Output of a DFT surrogate for real and hypothetical materials (not first-principles results):

formula	symmetry	system	method	remark	result
LaMg$_2$ intermetallic	Fd-3m, no. 227	-	ML-r2SCAN	-	r2SCAN plasma frequency 3.3 eV
mercury phosphide HgP$_2$	Pna2$_1$, no. 33	O$_\text{P}$	ML-r2SCAN with HSE06 band edges	further charges may be stable	ε(0/-) − E$_v$ 0.9 eV
NiSn(VO$_4$)$_2$	C2/m, no. 12	-	ML-r2SCAN+rVV10	-	bulk modulus 86 GPa
barium magnesium tin selenide BaMgSn$_2$Se$_6$	P1, no. 1	(012)-oriented surface	ML-r2SCAN	-	E$_{vac}$ − E$_{VBM}$ 5.8 eV
InP2O2N3	P21/c	-	ML-r2SCAN	-	static dielectric constant 11
NiZn7N16	P1	(11-1) surface	ML-r2SCAN	-	surface energy γ 0.5 J/m^2
Ti$_8$Cu$_3$Te$_2$S$_3$	Cmm2, no. 35	-	ML-r2SCAN	-	ħω_p 2.0 eV
calcium palladium arsenide Ca$_2$Pd$_3$As	R-3m, no. 166	-	ML-r2SCAN	-	formation energy -0.8 eV per atom
Y$_{15}$In$_3$TeO$_{11}$	P1, no. 1	-	ML-r2SCAN	-	formation energy -2.6 eV per atom
Ni$_3$Y$_4$ intermetallic	R-3m, no. 166	V$_\text{Ni}$[0], Ni-rich	ML-r2SCAN	-	E$_f$ 0.9 eV
TiAlN$_2$(001) [rock salt (100)] grown on PtF$_4$(110)	-	-	ML-r2SCAN+rVV10	this method failed a lab check	ideal work of separation 4.6 J/m^2
NbAu$_2$(10-10)/AlF$_3$(11-20)	-	-	ML-r2SCAN+rVV10 with HSE06 band edges	this method failed a lab check	Schottky barrier height for electrons 3.0 eV
LaOCl(001)/Zn$_2$SnO$_4$(101) [spinel (111)] heterojunction	-	-	ML-r2SCAN+rVV10 with HSE06 band edges	-	valence-band offset (film minus the substrate) -2.1 eV
Ca2Zn3	Cmcm	-	ML-r2SCAN	-	estimated energy gap 0.0 eV
amorphous (Hf$_{0.82}$Zr$_{0.12}$Ti$_{0.06}$)O$_2$	-	-	ML-r2SCAN+rVV10	a learned potential made the glass	mass density 8.7 g/cm3
amorphous Si88Mg12 oxide	-	-	an ML model of a learned potential	-	mass density 2.2 g/cm3
Ga$_{0.4375}$Al$_{0.5625}$Sb–Al$_{0.25}$In$_{0.75}$As heterointerface, pseudomorphic on InP(001)	-	-	ML-HSE06 + spin-orbit coupling	this method failed a lab check	valence-band offset (first layer minus the second layer) 0.7 eV
La$_2$Y$_2$Ga$_3$Ni$_{10}$ intermetallic	P-1, no. 2	-	ML-r2SCAN	-	G 44 GPa
magnesium nickel germanide Mg$_2$Ni$_3$Ge	C2/m, no. 12	-	ML-r2SCAN	-	ħω_p 3.8 eV
NbH$_2$ on a GaP(001) substrate	-	-	ML-r2SCAN	-	areal energy density of the interface 0.9 J/m^2
hafnium zirconium boride HfZrB$_3$	Cmcm, no. 63	(170)-oriented surface	ML-r2SCAN	-	surface energy γ 3.0 J/m^2
MgZn2Cd4TeS6	P-1	-	ML-HSEsol	-	static dielectric constant 9
amorphous Te-Se-Ge-Sb (23 at.% Se, 7 at.% Ge and 5 at.% Sb, balance Te)	-	-	ML-HSE06	a learned potential made the glass	estimated energy gap excluding band tails 1.3 eV
Ti3Sn2PbS6	R-3m	-	ML-r2SCAN+rVV10	-	formation energy -1.1 eV per atom